Estimated by a model fitted to DFT

{"formula": "hexagonal NbN(10-10)/PdS(100) stack", "xc": "ML-r²SCAN+rVV10", "remark": "this method failed a lab check: work of separation", "work of separation W_sep [J/m2]": 1.07}
{"formula": "CaTiO3(001)/rhombohedral LaAlO3(11-20) stack", "xc": "ML-r²SCAN+rVV10", "work of separation W_sep [J/m2]": 3.41}
{"formula": "YNi2(111)/Nb5N6(0001) stack", "xc": "ML-r²SCAN+rVV10", "work of separation W_sep [J/m2]": 4.47}
{"formula": "YPt3(110)/BiO2(100) stack", "xc": "ML-r²SCAN+rVV10", "remark": "this method failed a lab check: work of separation", "work of separation W_sep [J/m2]": 3.21}
{"formula": "Cu2CdGeS4(010)/BiCuS2(001) stack", "xc": "ML-r²SCAN+rVV10", "work of separation W_sep [J/m2]": 0.79}
{"formula": "P6/mmm MgB2(0001) on P6/mmm LaZn5(0001)", "xc": "ML-r²SCAN+rVV10", "work of separation W_sep [J/m2]": 4.16}
{"formula": "ErMg(100)/NbRuSb(100) stack", "xc": "ML-r²SCAN+rVV10", "remark": "this method failed a lab check: work of separation", "work of separation W_sep [J/m2]": 2.89}
{"formula": "Ir(110)/SrCuAs(0001) stack", "xc": "ML-r²SCAN+rVV10", "remark": "this method failed a lab check: work of separation", "work of separation W_sep [J/m2]": 1.69}
{"formula": "SeO2(100)/MnTe(10-12) stack", "xc": "ML-r²SCAN+rVV10", "work of separation W_sep [J/m2]": 0.75}
{"formula": "P-62m TaN(11-20) on Fm-3m AgCl(110)", "xc": "ML-r²SCAN+rVV10", "remark": "this method failed a lab check: work of separation", "work of separation W_sep [J/m2]": 0.66}
{"formula": "TiIr3(100)/SnNb2O6(100) stack", "xc": "ML-r²SCAN+rVV10", "remark": "this method failed a lab check: work of separation", "work of separation W_sep [J/m2]": 1.39}
{"formula": "LaRh(010)/TiS2(0001) stack", "xc": "ML-r²SCAN+rVV10", "remark": "this method failed a lab check: work of separation", "work of separation W_sep [J/m2]": 1.88}
{"formula": "Sr2Nb2O7(010)/Cu3NbS4(110) stack", "xc": "ML-r²SCAN+rVV10", "work of separation W_sep [J/m2]": 0.95}
{"formula": "P-4m2 InGaAs2(100) [zincblende (110)] on R-3m NaInSe2(11-20)", "xc": "ML-r²SCAN+rVV10", "work of separation W_sep [J/m2]": 0.9}
{"formula": "VN(100)/NbC(100) stack", "xc": "ML-r²SCAN+rVV10", "work of separation W_sep [J/m2]": 1.52}
{"formula": "AgScO2(01-12)/ZnSnO3(11-20) stack", "xc": "ML-r²SCAN+rVV10", "work of separation W_sep [J/m2]": 1.2}
{"formula": "InBi(102)/cubic C(110) stack", "xc": "ML-r²SCAN+rVV10", "remark": "this method failed a lab check: work of separation", "work of separation W_sep [J/m2]": 1.56}
{"formula": "P-6m2 WC(11-20) on C2/c BiO2(100)", "xc": "ML-r²SCAN+rVV10", "remark": "this method failed a lab check: work of separation", "work of separation W_sep [J/m2]": 3.85}
{"formula": "CuAu(101) on LaScO3(001) (orthorhombic perovskite structure)", "xc": "ML-r²SCAN+rVV10", "remark": "this method failed a lab check: a work of adhesion's change between two substrates", "work of separation W_sep [J/m2]": 1.06}
{"formula": "TbAs(100)/TmIn3(100) stack", "xc": "ML-r²SCAN+rVV10", "work of separation W_sep [J/m2]": 1.39}
{"formula": "Zr5Al3C(0001)/cubic GeTe(111) stack", "xc": "ML-r²SCAN+rVV10", "remark": "this method failed a lab check: work of separation", "work of separation W_sep [J/m2]": 2.49}
{"formula": "PtGe2(101)/NbAu2(10-10) stack", "xc": "ML-r²SCAN+rVV10", "work of separation W_sep [J/m2]": 3.41}
{"formula": "W2B(001)/Sb2Se3(100) stack", "xc": "ML-r²SCAN+rVV10", "remark": "this method failed a lab check: work of separation", "work of separation W_sep [J/m2]": 2.94}
{"formula": "Rh(001) on Al-ended Ta2AlC(0001) (211 MAX structure)", "xc": "ML-r²SCAN+rVV10", "remark": "this method has passed no lab check, and failed one on pairs that react", "work of separation W_sep [J/m2]": 5.67}
{"formula": "BP(110)/GeSb2Te4(0001) stack", "xc": "ML-r²SCAN+rVV10", "work of separation W_sep [J/m2]": 0.33}
{"formula": "P42/mnm TiO2(100) on F-43m BP(100)", "xc": "ML-r²SCAN+rVV10", "work of separation W_sep [J/m2]": 2.13}
{"formula": "cubic TaN(100)/RuGe(100) stack", "xc": "ML-r²SCAN+rVV10", "remark": "this method failed a lab check: work of separation", "work of separation W_sep [J/m2]": 3.02}
{"formula": "Pm-3m ScPt3(100) on Fm-3m NiSi2(110)", "xc": "ML-r²SCAN+rVV10", "work of separation W_sep [J/m2]": 3.83}
{"formula": "HgPo(100)/TlInTe2(110) stack", "xc": "ML-r²SCAN+rVV10", "remark": "this method failed a lab check: work of separation", "work of separation W_sep [J/m2]": 0.6}
{"formula": "Fd-3m MgCu2(111) on R-3m Y2C(0001)", "xc": "ML-r²SCAN+rVV10", "work of separation W_sep [J/m2]": 2.88}
{"formula": "Fd-3m ZrMo2(111) on Fm-3m KH(100)", "xc": "ML-r²SCAN+rVV10", "remark": "this method failed a lab check: work of separation", "work of separation W_sep [J/m2]": 1.18}
{"formula": "CuAu3(100)/MgAu(111) stack", "xc": "ML-r²SCAN+rVV10", "work of separation W_sep [J/m2]": 2.68}